Estimated by a model fitted to DFT

At the ML-HSE06 level, the Na-on-Si substitution next to a single As atom replacing Si in α-quartz SiO2 (remark: shallow levels aren't counted) shows a thermodynamic 0/-1 level above the valence band of 2.6 eV. According to estimated HSE06, Pd on C's site next to S on Si's site in 3C-SiC (remark: shallow levels aren't counted) has a transition level above valence band (0/-1) of 2.23 eV. At the estimated HSE06 level, the nearest-neighbour configuration of an extra O atom between lattice sites and a single Sb atom replacing Al in α-Al2O3 (remark: shallow levels aren't counted) shows a transition level above valence band (+3/+2) of 0.37 eV. At the ML-predicted HSE06 level, a nearest-neighbor pair of Ti in place of one B atom and C on the N site in cubic BN (remark: shallow levels aren't counted) shows a 0/-1 level, VBM-referenced of 5.06 eV. According to ML-estimated HSE06, a complex of a Cu_Hf substitution and Ta on the Hf site in monoclinic HfO2 (remark: shallow levels aren't counted) has a E(-2/-3) − E_VBM of 5.25 eV. According to ML-estimated HSE06, one F atom in an interstitial position in the first coordination shell of K at an interstitial site in diamond cubic Si (remark: shallow levels aren't counted) has a transition level above valence band (+2/0) of 0.34 eV. According to ML-estimated HSE06, a nearest-neighbor pair of copper replacing a zinc atom and a copper atom occupying a zinc site in wurtzite ZnO (P63mc) (remark: shallow levels aren't counted) has a transition level above valence band (0/-1) of 2.5 eV. According to ML-HSE06, Sb on Al's site next to interstitial O in wurtzite AlN (P63mc) (remark: shallow levels aren't counted) has a transition level above valence band (0/-2) of 4.57 eV.